Estimates, from a fitted model

Columns: ML-estimated Vickers hardness [GPa]; ML-estimated atomic volume [Å³]; ML-estimated coefficient of linear thermal expansion [ppm/°C]; ML-estimated Hill shear modulus [gigapascals]
HoNb5B10, 26.4, 10.04, 6.7, 200
Ni<sub>0.3</sub>Co<sub>0.7</sub>Cr<sub>2</sub>O<sub>4</sub>, 11.9, 10.29, 7.9, 73
Ni<sub>3</sub>N<sub>4</sub>, 8.3, 9.48, 10.7, 80
SrO3, 3.03, 13.41, 23.0, 33
BeP<sub>2</sub>Si, 12.7, 16.54, 4.3, 72
La2Ga3, 3.78, 25.2, 13.3, 39
Co<sub>2</sub>Cu, 1.98, 11.32, 14.6, 67
LiP(WO<sub>4</sub>)<sub>2</sub>, 8.0, 12.17, 10.6, 43
Nb<sub>3</sub>Cr, 4.00, 16.63, 7.6, 46
Zr<sub>3</sub>GeC<sub>2</sub>, 4.12, 15.05, 7.5, 120
MoNiC2 (P63/mmc), 14.7, 9.48, 7.2, 140
ErCrGa<sub>4</sub>, 4.06, 17.26, 14.5, 59
SrDyAgS3, 2.24, 22.9, 13.9, 31
V<sub>3</sub>CN, 14.8, 10.17, 7.6, 140
Cr<sub>2</sub>Ni, 5.2, 11.69, 10.7, 100
Nb<sub>0.78</sub>Hf<sub>0.11</sub>Zr<sub>0.11</sub>Co<sub>0.1</sub>Ni<sub>0.9</sub>Sn, 6.9, 17.24, 10.1, 71